## Pd₂Si(10-10)/BeSe(110) stack, fit 2
ML-r²SCAN+rVV10 with HSE06 band edges results
remark: this method failed a lab check
φ_Bn: 1.73 eV

## Sr₂PdO₃(001) deposited on WSe₂(0001)
ML-r²SCAN+rVV10 with HSE06 band edges results
VBO (Sr₂PdO₃ − WSe₂): 0.21 eV